Approximate values from a learned model for possibly hypothetical materials.

With ML-r2SCAN, we obtain for the (114) surface of Ga7I6PdSb2 (P-4m2) a valence band maximum below the vacuum level of 5.00 eV.

With ML-r2SCAN, we obtain for the (001) surface of FePO4 (P-1) a valence band maximum below the vacuum level of 7.79 eV.

With ML-r2SCAN, we obtain for the (001) surface of LiBaRuF6 (lithium barium ruthenium fluoride) (P21/c) a valence band maximum below the vacuum level of 4.76 eV.

With ML-r2SCAN+rVV10, we obtain for the (103) surface of Na8Bi2Se (Immm) a valence band maximum below the vacuum level of 2.65 eV.

With ML-r2SCAN+rVV10, we obtain for the (0001) surface of STe3Zn4 (R3m) a valence band maximum below the vacuum level of 5.39 eV.

With ML-r2SCAN, we obtain for the (112) surface of CsTcO4 (I41/a) a valence band maximum below the vacuum level of 7.73 eV.

Calculations on the (001) surface of Be18Sn5C14 (beryllium tin carbide) (P-4m2) with ML-r2SCAN yield a valence band maximum below the vacuum level of 3.64 eV.

Calculations on the (101) surface of orthorhombic perovskite gadolinium orthogallate with ML-r2SCAN yield a valence band maximum below the vacuum level of 6.22 eV.

Calculations on the (112) surface of Sr3Fe2Mo2O12 (strontium iron molybdenum oxide) (Ima2) with ML-r2SCAN yield a valence band maximum below the vacuum level of 5.66 eV.

Calculations on the (100) surface of MgScTaO5 (magnesium scandium tantalum oxide) (P-1) with ML-r2SCAN+U yield a valence band maximum below the vacuum level of 6.71 eV.

Calculations on the (110) surface of Ce2HfO6 (cerium hafnium oxide) (Immm) with ML-r2SCAN yield a valence band maximum below the vacuum level of 6.59 eV.

Calculations on the (101) surface of AgCrF6 (P-1) with ML-r2SCAN+U+rVV10 yield a valence band maximum below the vacuum level of 8.84 eV.